Surrogate-model predictions

cubic PdCu3 (111)/cubic PbTe (111) interface | ML-estimated r²SCAN+rVV10 (remark: this method failed a lab check: work of separation) | work of separation W_sep 1.3 J/m^2
orthorhombic BaPd (010)/fcc Ag (110) interface | ML-estimated r²SCAN+rVV10 | work of separation W_sep 1.23 J/m^2
orthorhombic Cu2CdGeS4 (010)/cubic ZnS (111)A interface | ML-estimated r²SCAN+rVV10 | work of separation W_sep 0.54 J/m^2
Fd-3m LaPt2(110) on P63/mmc Ti2InN(0001) | ML-estimated r²SCAN+rVV10 | work of separation W_sep 4.08 J/m^2
cubic NbRuSb (110)/rhombohedral KDyS2 (10-14) interface | ML-estimated r²SCAN+rVV10 | work of separation W_sep 0.96 J/m^2
tetragonal Th2N2Te (103)/rhombohedral La2GeI2 (0001) interface | ML-estimated r²SCAN+rVV10 | work of separation W_sep 0.34 J/m^2
cubic Rb2TeCl6 (100)/rhombohedral GaF3 (10-14) interface | ML-estimated r²SCAN+rVV10 | work of separation W_sep 0.4 J/m^2
rhombohedral BaSiF6 (11-20)/cubic CaO (100) interface | ML-estimated r²SCAN+rVV10 | work of separation W_sep 0.51 J/m^2
cubic ZrRu (110)/tetragonal TmOI (001) interface | ML-estimated r²SCAN+rVV10 (remark: this method failed a lab check: work of separation) | work of separation W_sep 0.97 J/m^2
P63/mmc Pt2Si3(0001) on Fm-3m CoSi2(111) | ML-estimated r²SCAN+rVV10 | work of separation W_sep 3.7 J/m^2
fcc Pt (111)/cubic BaF2 (111) interface | ML-estimated r²SCAN+rVV10 (remark: this method failed a lab check: work of separation) | work of separation W_sep 0.65 J/m^2
CuZn (110)–BN (110) (zinc blende structure) interface | ML-estimated r²SCAN+rVV10 (remark: this method failed its lab check) | work of separation W_sep 1.07 J/m^2
cubic HfW2 (100)/tetragonal WSi2 (110) interface | ML-estimated r²SCAN+rVV10 | work of separation W_sep 4.63 J/m^2
tetragonal CuAl2 (110)/L12 ThRh3 (100) interface | ML-estimated r²SCAN+rVV10 | work of separation W_sep 5.88 J/m^2
hexagonal Y5Ge3 (0001)/monoclinic Nb6C5 (110) interface | ML-estimated r²SCAN+rVV10 | work of separation W_sep 3.12 J/m^2
orthorhombic IrSi (010)/tetragonal V3B2 (110) interface | ML-estimated r²SCAN+rVV10 | work of separation W_sep 4.93 J/m^2
P-3m1 TiSe2(0001) on I4/mcm Mo2B(101) | ML-estimated r²SCAN+rVV10 | work of separation W_sep 1.89 J/m^2
orthorhombic Au2O3 (010)/monoclinic Y2S3 (10-1) interface | ML-estimated r²SCAN+rVV10 | work of separation W_sep 1.7 J/m^2
fcc Pt (111)/orthorhombic SrCaSi (001) interface | ML-estimated r²SCAN+rVV10 (remark: this method failed a lab check: work of separation) | work of separation W_sep 3.27 J/m^2
Al (001)–C-ended WC (0001) (tungsten carbide structure) interface | ML-estimated r²SCAN+rVV10 (remark: this method has passed no lab check, and failed one on pairs that react) | work of separation W_sep 5.71 J/m^2
δ-ZnCl2 (010)/orthorhombic Rh2S3 (100) interface | ML-estimated r²SCAN+rVV10 | work of separation W_sep 0.95 J/m^2
TiO2 (112) [I4_1/amd]/cubic CsPbBr3 (100) interface | ML-estimated r²SCAN+rVV10 | work of separation W_sep 0.37 J/m^2
monoclinic Hf2Te (001)/InSe (0001) [P6_3/mmc] interface | ML-estimated r²SCAN+rVV10 (remark: this method failed a lab check: work of separation) | work of separation W_sep 0.55 J/m^2
CsCl-type HoHg (111)/rhombohedral Ga2O3 (0001) interface | ML-estimated r²SCAN+rVV10 (remark: this method failed a lab check: work of separation) | work of separation W_sep 3.39 J/m^2
α2-Ti3Al (10-10)/fcc Ni (111) interface | ML-estimated r²SCAN+rVV10 | work of separation W_sep 4.71 J/m^2
hexagonal YB2 (11-20)/orthorhombic ZrGe2 (021) interface | ML-estimated r²SCAN+rVV10 | work of separation W_sep 2.26 J/m^2
tetragonal Mo5Si3 (110)/orthorhombic SrSn (010) interface | ML-estimated r²SCAN+rVV10 | work of separation W_sep 1.54 J/m^2
orthorhombic antiperovskite Sr3SiO (100)/cubic PbS (110) interface | ML-estimated r²SCAN+rVV10 | work of separation W_sep 1.31 J/m^2
orthorhombic RuB2 (100)/hexagonal Co (10-11) interface | ML-estimated r²SCAN+rVV10 | work of separation W_sep 3.98 J/m^2
cubic RuAl (100)/tetragonal Cu2ZnSiTe4 (001) interface | ML-estimated r²SCAN+rVV10 (remark: this method failed a lab check: work of separation) | work of separation W_sep 2.97 J/m^2
hexagonal YB2 (10-10)/rhombohedral YI3 (0001) interface | ML-estimated r²SCAN+rVV10 (remark: this method failed a lab check: work of separation) | work of separation W_sep 0.62 J/m^2
hexagonal ScB2 (0001)/hexagonal PtSb (10-10) interface | ML-estimated r²SCAN+rVV10 | work of separation W_sep 2.95 J/m^2